Rough figures, taken from calculations and perturbed at random

| compound | space group | case | method | remark | result |
|---|---|---|---|---|---|
| β-silicon nitride | - | complex of Ge at the Si position and Mg at the Si position | approximate HSE06 hybrid DFT | Ge_Si–Mg_Si(-4) has rearranged away from the named sites; some electrons of Ge_Si–Mg_Si(-4) may be the host's own; Ge_Si–Mg_Si(-4) may not be converged | binding energy (positive if they attract) (Fermi level at the conduction band's bottom) -1.23 eV |
| zinc-blende InP | F-43m | Zn on In's site next to a vacancy of In | approximate HSE06 hybrid DFT | Zn_In–v_In(0) can rearrange into a lower defect; the host may rearrange around Zn_In–v_In(0); Zn_In–v_In can rearrange into a lower defect; v_In(0) can rearrange into a lower defect; the host may rearrange around v_In(0); v_In can rearrange into a lower defect | binding energy (positive if they attract) (Fermi level at the valence band's top) 2.22 eV |
| wurtzite AlN | P63mc | B on Al's site next to S on N's site | approximate HSE06 hybrid DFT | - | binding energy (positive if they attract) (B_Al(0) + S_N(0) + e⁻ → B_Al–S_N(-1)) 1.98 eV |
| Si2N2O | Cmc21 | B on Si's site next to O on N's site | approximate HSE06 hybrid DFT | - | binding energy (positive if they attract) (B_Si(0) + O_N(+1) → B_Si–O_N(+1)) 1.05 eV |